| formula | symmetry | theory | remark | result |
|---|---|---|---|---|
| CaSnO3/SrHfxGe1−xO3 (x = 0.25), coherently strained to (001)-oriented SrZrO3 | - | an ML model of a dielectric-dependent hybrid+SOC | this method failed a lab check | E_v(CaSnO3) - E_v(SrHf0.25Ge0.75O3) -0.78 eV |
| NaPrCl4 | Pbcn | ML-r²SCAN+rVV10 | without LO-TO splitting | highest-frequency Γ mode without LO–TO splitting 270 cm-1 |
| A-site-ordered spinel LiGaCr4S8 | - | ML-r²SCANh | - | high-frequency dielectric constant 7.27 |
| amorphous Sn51Mg26W23 oxide | - | ML-r²SCAN with HSE06's shift | a learned potential made the glass; this method failed a lab check | predicted Tauc gap energy E_T 3.73 eV |
| LuSbO4 | Cmcm | ML-DFT-r2SCAN | - | m_e* 0.40 m_e |
| Ce3Nd9Pb4C4 | Pm-3m | ML-r²SCAN+rVV10 | 4f levels left out | predicted bandgap 0.00 eV |
| Li3AuSe2 | Ibam | ML-DFT-HSE06 | - | formation energy from the elements -1.06 eV atom⁻¹ |
| Sn(100) deposited on LiF(110) | - | ML-r²SCAN+rVV10 with HSE06 band edges | - | E_c − E_F at the interface 6.11 eV |
| non-crystalline 40.8Al2O3-40SiO2-19.2Y2O3 (mol%) | - | an ML model of a learned potential | - | mass density 3.35 g/cm^3 |
| cubic Si(100) with a tetragonal LaOF(100) overlayer, lattice match 4 | - | ML-r²SCAN+rVV10 with HSE06 band edges | - | E_v(LaOF) - E_v(Si) -3.47 eV |
| BaxPb1−xHfO3 (x = 0.5)/BaSnO3, coherently strained to (001)-oriented LaScO3 | - | an ML model of a dielectric-dependent hybrid+SOC | this method failed a lab check | E_v(Ba0.5Pb0.5HfO3) - E_v(BaSnO3) 1.07 eV |
| InxGa1−xSb (x = 0.125)/Al0.0625Ga0.9375As0.875P0.125, coherently strained to (001)-oriented In0.25Ga0.75As | - | ML-HSE06+SOC | this method failed a lab check | E_c(Al0.0625Ga0.9375As0.875P0.125) - E_c(In0.125Ga0.875Sb) -0.21 eV |